Estimated by a model fitted to DFT

* SiO$_2$(001) (P4$_1$2$_1$2) with a K$_2$PdCl$_6$(111) overlayer: ML-estimated r²SCAN+rVV10 work of separation 0.9 J/m²